At the ML-r2SCAN+U level, CaFeGeO4 (Pnma) shows a distance to the next conduction band of its spin of 0.87 eV. According to ML-r2SCAN+rVV10, the lithium manganese thorium selenide Li₂MnTh₂Se₆ (C2/m, monoclinic) has a distance to the next conduction band of its spin of 0.11 eV.